Machine-learned estimates follow: all values approximate what the named method would give, and none is a calculation or measurement. Some random noise has been added.

For the film-substrate work of separation (including relaxation, with the impurity remaining on the surface where it is more stable) for Ni(111)/bismite-type Bi2O3(-101) with 3.3 B atoms per square nanometre between film and substrate (remark: not checked against measurements), the ML-estimated r2SCAN value is 2.0 J/m².
ML-estimated r2SCAN+rVV10 | tetragonal zirconia-type ZrO2(101) covered first with an amount of N equivalent to 0.56 ML and then with Ni(111) (remark: this method failed a lab check: a work of adhesion's change between two substrates) | relaxed separation work | about 1.2 J/m²
With exchange and correlation described by ML-estimated HSE06, the binding energy (neutral pair relative to its separate neutral parts, positive if bound) for SiGe, ordered as zinc blende (the real alloy is random) containing H at an interstitial site and Ba on the Ge sublattice as nearest neighbours is about 2.9 eV.
For θ-Al2O3 with Mg at a site normally held by Al sitting right next to one Ni atom in place of a host Al atom (remark: all defects neutral), the pairwise binding energy expected from ML-estimated HSE06 is 1.4 eV.
The defect-pair binding energy obtained with ML-estimated HSE06 for the Au interstitial and Y at a site normally held by B in adjacent positions in the cubic BN lattice (remark: all defects neutral) is 1.02 eV.
ML-estimated HSE06 puts the pair dissociation energy (energy needed to split the neutral pair into isolated neutral defects) for substitutional P on the Te site and substitutional O on the Te site on neighbouring sites in zinc-blende ZnTe at 0.0 eV.
Using ML-estimated r2SCAN, we find that the relaxed separation work (lower of the values for leaving the impurity on the film or on the substrate) for an overlayer of Cr(110) on Na2O(111) (antifluorite structure) with S at 13.5 atoms per nm² at the buried interface (remark: not checked against measurements) is 0.3 J/m2.
If ML-estimated r2SCAN is used for substitutional Ga on the Si site at an interface site in the TiGe2 (C54)/Si(111) stack (remark: an idealized interface), the resulting dopant segregation energy is -1.0 eV.
Our ML-estimated r2SCAN estimate of the dopant segregation energy (positive if the dopant prefers the semiconductor interior to every interface site) for Mo at an interstitial site where Sr (fcc) meets Si(111) (remark: an idealized interface) is -1.7 eV.
